Estimated by a model fitted to DFT

ferroelectric orthorhombic HfO₂, fluorine at an interstitial site paired with nitrogen incorporated on the oxygen sublattice by ML-HSE (remark: shallow levels aren't counted) → transition level above valence band (0/-2) 2.44 eV